A fitted model's guesses for possibly hypothetical materials

When CaPtTeO6 (Pmma) is calculated with ML-r2SCAN shifted to the HSE06 gap, the optical anisotropy Δn in the long-wavelength limit is 0.182. We ran ML-DFT-r2SCAN on Ag3RhY4 (P4/mmm) and found that its volume-normalised absorption cross-section of a small spherical particle in water over 700–1350 nm is 8.03 μm²/μm³. We ran ML-DFT-r2SCAN on Cu3Ni4Rh2 (C2/m) and found that its DOS(EF) is 0.85 per eV per atom. When ordered SrFe2As0.5P1.5 (Amm2) is calculated with ML-DFT-r2SCAN, the largest on-site spin moment (sphere-integrated) is 2.60 μ_B.